Compound	Symmetry	Theory	Estimated bandgap [eV]
Sc2GeS3	P63/mmc, hexagonal	ML-HSE06	0.09